| compound | symmetry | system | method | result |
|---|---|---|---|---|
| trigonal Cd1 S1 Se1 | P-3m1 | at 300 K | ML-r2SCAN | monoisotopic lattice thermal conductivity 1.74 W m⁻¹ K⁻¹ |
| orthorhombic copper palladium vanadium oxide CuPdVO6 | P2_12_12 | (010) surface | ML-r2SCAN | γ_surf 0.74 J/m^2 |